Properties predicted by machine learning (not calculations)

With ML-DFT-r2SCAN, we obtain for Mg2GeS4 (Cmcm) an electron effective mass m* of 0.6 m_0.

Calculations on calcium sulfide (100) [Fm3̄m] on aluminum antimonide (110) [F4̄3m] with ML-r2SCAN+rVV10 with HSE06 band edges yield a valence-band edge of CaS above that of AlSb of -1.9 eV.

With ML-DFT-r2SCAN, we obtain for trigonal V₄Sc₂O₉ (#165) an elastic shear modulus of 85 GPa.

With ML-r2SCAN+rVV10 with HSE06 band edges, we obtain for Ag₃Sn(001) [Pmmn] on top of yttrium scandate (100) [Pnma] (remark: this method failed a lab check) an n-type Schottky barrier height of 2.9 eV.